# Approximate values from a learned model for known or invented materials (not calculations)

| compound | space group | case | theory | remark | result |
|---|---|---|---|---|---|
| C5H4N4S | No. 72 | - | ML-r²SCAN+rVV10 | - | valence-band separation E_v1 − E_v2 0.006 eV |
| La2Mn2O3S2 | I4/mmm | (103) surface, from the bulk band edges | ML-DFT-r2SCAN | - | EA 2.57 eV |
| CoGa2LaPt | No. 129 | - | ML-DFT-r2SCAN | - | imaginary part of the interband dielectric function at 0.75 eV 53 |
| a-Ti0.52In0.3Ta0.18O1.94 | - | - | ML-r²SCAN+rVV10 | a learned potential made the glass | cation coordination number (mean) 5.71 |
| Ba4O10Sn3 | No. 139 | at 300 K | ML-DFT-r2SCAN | - | polycrystalline lattice thermal conductivity (100 nm grain size) 3.79 W m-1 K-1 |
| CuNbZn11 | No. 12 | - | ML-DFT-r2SCAN | - | Fermi velocity v_F (rms) 6.60 ×10⁵ m/s |
| Ge2MgPt2Sr | No. 164 | - | ML-DFT-r2SCAN | - | V/N 20.0 A^3/atom |
| La4N5Sc | No. 79 | - | ML-DFT-r2SCAN | - | universal elastic anisotropy index 0.239 |